compound & space group & functional & estimated band gap [eV] \\
\hline
In3W2Se7 & P-6 & ML-HSE06 & 1.23 \\